A fitted model's guesses for materials that may not exist (not simulated directly).

compound & space group & case & method & formation energy E$_f$ [eV] \\
\hline
CdSnP2 & I-42d & neutral P vacancy, P-rich & ML-r2SCAN+rVV10 & 1.8 \\
Zn4O3S & P-43m & neutral S vacancy, S-rich & ML-r2SCAN meta-GGA & 3.6 \\
CuPd$_3$ & I4/mmm & neutral Pd-site vacancy, Pd-rich & ML-r2SCAN meta-GGA & 1.2 \\
Ag2HgIn2S5 & C2221 & neutral Ag vacancy, Ag-rich & ML-r2SCAN meta-GGA & 1.0 \\
In$_3$La$_4$Zn & P4/mmm & neutral La-site vacancy, La-rich & ML-r2SCAN meta-GGA & 1.9 \\
CuF$_4$Mg & Cmc2$_1$ & neutral Mg-site vacancy, Mg-rich & ML-r2SCAN meta-GGA & 9.7 \\
Ag$_2$Sb$_2$Sn & I4/mmm & neutral Sn-site vacancy, Sn-rich & ML-r2SCAN meta-GGA & 0.3 \\
CaPtSn & Pnma & neutral Pt-site vacancy, Pt-rich & ML-r2SCAN meta-GGA & 2.2 \\
BeK$_2$MnTe$_4$ & I$\bar{4}$ & neutral K-site vacancy, K-rich & ML-r2SCAN meta-GGA & 2.9 \\
Ba$_2$O$_6$PuRb$_3$ & C2/m & neutral O-site vacancy, O-rich & ML-r2SCAN+U & 4.8 \\
BCoFe$_2$ & Cmcm & neutral Co-site vacancy, Co-rich & ML-r2SCAN meta-GGA & 1.7 \\
B$_4$Co$_3$Cr & Pm & neutral Co-site vacancy, Co-rich & ML-r2SCAN meta-GGA & 1.5 \\